{"formula": "HO₅SmW", "sg": "P2₁/c", "case": "300 K", "xc": "ML-r²SCAN", "isotope-pure lattice thermal conductivity (LTC) [W m⁻¹ K⁻¹]": 2.70}
{"formula": "SrMo8Zr7N16", "sg": "P-1", "case": "(122) surface", "xc": "ML-r²SCAN", "electron work function [eV]": 2.81}
{"formula": "Al₂BaBr₈", "sg": "C2/m", "xc": "ML-r2SCAN+rVV10", "hole effective mass mh* [m_e]": 3.15}
{"formula": "In0.4375Ga0.5625As/In0.3125Al0.1875Ga0.5As on GaAs(001)", "xc": "ML-HSE06+SOC", "remark": "this method failed a lab check", "conduction band lineup (In₀.₃₁₂₅Al₀.₁₈₇₅Ga₀.₅As measured from In₀.₄₃₇₅Ga₀.₅₆₂₅As) [eV]": 0.28}
{"formula": "hexagonal WN(10-12)/rhombohedral LaCuO₂(01-12) interface", "xc": "ML-r2SCAN+rVV10 with HSE06 band edges", "remark": "this method failed a lab check", "n-type Schottky barrier height [eV]": 1.38}
{"formula": "(102)-oriented F₆NiSr surface", "sg": "P4₂/mcm", "case": "from the bulk band edges", "xc": "ML-r²SCAN", "ionization potential [eV]": 9.61}
{"formula": "F₁₀La₃Rb", "sg": "Fm-3m", "case": "300 K", "xc": "ML-r²SCAN", "isotope-pure lattice thermal conductivity (LTC) [W m⁻¹ K⁻¹]": 2.51}
{"formula": "TiAl(101) on KTaO3(110) (cubic perovskite structure)", "xc": "ML-r2SCAN+rVV10", "remark": "this method failed a lab check", "reversible work per unit area to separate the interface into two free surfaces [J m-2]": 1.64}
{"formula": "AlN₃Sr₃", "sg": "P6₃/m", "xc": "ML-r²SCAN", "ion-clamped dielectric constant (r²SCAN)": 5.51}
{"formula": "(110)-oriented CoK₂O₃ surface", "sg": "C2/m", "xc": "ML-r²SCAN", "E_surf [J m-2]": 0.36}
{"formula": "O₆Rb₂Sr₂U", "sg": "C2/m", "xc": "ML-r2SCAN, without spin-orbit coupling, over all directions", "electron effective mass [m_e]": 39}
{"formula": "a-Ge₄₁Si₈S₅₁", "xc": "ML-r2SCAN+D3", "remark": "a learned potential made the glass", "E_form [eV/atom]": -0.25}
{"formula": "Ra2Mg(CO3)3", "sg": "P21/c", "xc": "ML-DD-r2SCANH", "predicted energy gap [eV]": 8.87}
{"formula": "Ge₄Sm₃Sr₂", "sg": "C2/m", "xc": "ML-r²SCAN", "resistivity ρ at 300 K [μΩ-cm]": 135}
{"formula": "MgMn₃O₆Ti", "sg": "P-1", "xc": "ML-r²SCAN", "G [GPa]": 64}
{"formula": "C₆H₈BrNO", "sg": "P2₁/c", "xc": "ML-r2SCAN+rVV10", "ΔEf [eV/atom]": -0.23}
{"formula": "LaAlO₃–Ba₀.₅Sr₀.₅Sn₀.₇₅Ge₀.₂₅O₃ heterointerface, coherently strained to (001)-oriented SrTiO₃", "xc": "an ML model of a dielectric-dependent hybrid+SOC", "remark": "this method failed a lab check", "conduction band lineup (Ba₀.₅Sr₀.₅Sn₀.₇₅Ge₀.₂₅O₃ measured from LaAlO₃) [eV]": -2.43}
{"formula": "Lu4P3S", "sg": "Pm", "xc": "ML-r2SCAN+rVV10", "G [GPa]": 71}
{"formula": "orthorhombic BiVO₄(010)/rhombohedral AlF₃(0001) heterojunction, lattice match 2", "xc": "ML-r2SCAN+rVV10 with HSE06 band edges", "valence band lineup (BiVO₄ measured from AlF₃) [eV]": 3.11}
{"formula": "C10H12N4O3", "sg": "P21", "xc": "ML-r2SCAN+rVV10", "ΔEf [eV/atom]": -0.20}
{"formula": "CdMg₅Te₆", "sg": "C2/m", "case": "Teᵢ", "xc": "ML-HSE", "remark": "further charges may be stable", "(−1/0) level relative to the valence band maximum [eV]": 1.36}
{"formula": "As₂Ga₉O₂₁Sb", "sg": "I-4m2", "xc": "ML-HSE", "predicted energy gap [eV]": 3.03}
{"formula": "cubic CsF(100)/cubic CoSi₂(111) stack", "xc": "ML-r2SCAN+rVV10", "remark": "this method failed a lab check", "work per unit area to separate the interface into two free surfaces [J m-2]": 0.34}
{"formula": "Ti3CN2", "sg": "Immm", "xc": "ML-GGA-PBEsol", "resistivity ρ at 300 K [μΩ-cm]": 12.4}
{"formula": "a-Ta₇₀Hf₂₆N₄", "xc": "ML-r²SCAN", "remark": "a learned potential made the glass; the modulus is about 15% above a fully relaxed glass's", "E-modulus [GPa]": 125}
{"formula": "(111)-oriented GeLa₂S₅ surface", "sg": "P2₁/c", "case": "from the bulk band edges", "xc": "ML-r²SCAN", "ionization potential [eV]": 5.90}
{"formula": "NiCr2O4", "sg": "Fd-3m", "case": "at 300 K", "xc": "ML-r2SCAN+U", "isotope-pure lattice thermal conductivity (LTC) [W m⁻¹ K⁻¹]": 37}
{"formula": "AuLaO₄Ru", "sg": "Pmc2₁", "xc": "ML-HSE", "predicted energy gap [eV]": 1.01}
{"formula": "Cd₂O₃Sr", "sg": "Cmme", "xc": "ML-r²SCAN", "bulk modulus [GPa]": 113}
{"formula": "MnRuRh2GaSi", "sg": "P1", "xc": "ML-r²SCAN", "bulk modulus [GPa]": 207}
{"formula": "(Ga,In)Ox-inserted amorphous SiO₂/HfO₂ (inserted cations: 75% Ga, 25% In)", "xc": "ML-r²SCAN", "remark": "a learned potential made the glass; this method failed a lab check; the HfO2 is largely crystalline", "threshold voltage shift [V]": 0.047}
{"formula": "VPt₃/AlP(001) interface", "xc": "ML-r2SCAN with HSE06 band edges", "remark": "this method failed a lab check", "n-type Schottky barrier height [eV]": 0.82}